Rough figures, taken from calculations and perturbed at random

compound & space group & case & functional & remark & transition level above valence band (+1/0) [eV] \\
\hline
monoclinic HfO₂ & P2₁/c & Lu-Al pair (Lu_{Hf}–Al_{Hf}) & approximate DFT-HSE06 & the host may rearrange around Al_Hf–Lu_Hf(+1); a lower state of Al_Hf–Lu_Hf(+1) may be missing; the host may rearrange around Al_Hf–Lu_Hf(0) & 1.02 \\